ML-DFT-r2SCAN predicts that Ir2RbB2 in No. 187 has a compression modulus of 106 GPa.

an ML model of a learned potential gives amorphous Ca23Si18O59 a mass density of 3.08 g/cm³.

ML-r2SCAN with HSE06's shift gives amorphous Ti55Hf40Ge5 oxide (remark: a learned potential made the glass; this method failed a lab check) an estimated Tauc-plot optical bandgap of 4.17 eV.

ML-r2SCAN+rVV10 predicts that Pt3Sn(111) on LaInO3(100) (orthorhombic perovskite structure) (remark: this method failed a lab check) has a reversible work per unit area to separate the interface into two free surfaces of 1.47 J/m².

ML-r2SCAN, quasi-harmonic to first order predicts that Nb5B2Pd17 in No. 123 has a r2SCAN-calculated average linear thermal expansivity at T = 300 K of 10.0 ppm/°C.

ML-HSE06+SOC predicts that the interface of Hg0.0625Zn0.9375S0.5Te0.5 with GaAs1−xSbx (x = 0.25), coherently strained to (001)-oriented GaAs (remark: this method failed a lab check) has a VBM of the first layer relative to the second layer of -0.70 eV.

ML-r2SCAN+rVV10 predicts that Fm-3m KH(100) on P42/ncm AuI(001) (remark: this method failed a lab check) has a work per unit area to separate the interface into two free surfaces of 0.18 J/m².

ML-r2SCAN with HSE06 band edges predicts that a Hg-for-Sr substitution (HgSr) in Be2SrGe2O7 in No. 31 (under the most favorable growth conditions for the defect) (remark: further charges may be stable) has an energy of defect formation with the Fermi level at the gap centre of 1.01 eV.

ML-DFT-r2SCAN gives amorphous SiO2/HfO2 with an oxide layer of 75% Ce and 25% V (remark: a learned potential made the glass; this method failed a lab check; the HfO2 is largely crystalline) a shift in threshold voltage of -0.469 V.

ML-r2SCAN with HSE06's shift gives amorphous indium-tantalum-arsenic (59 at.% In, 13 at.% Ta and 28 at.% As) (remark: a learned potential made the glass; this method failed a lab check) an estimated Tauc-plot optical bandgap of 1.01 eV.

ML-r2SCAN+rVV10 gives a Tl (0001) coating on PdSi (111) (remark: this method failed a lab check) a reversible work per unit area to separate the interface into two free surfaces of 1.42 J/m².

ML-r2SCAN with HSE06 band edges predicts that a N-for-O substitution (NO) in Ca2Se3O8 in No. 2 (remark: further charges may be stable) has an E(0/-) - E_VBM of 2.19 eV.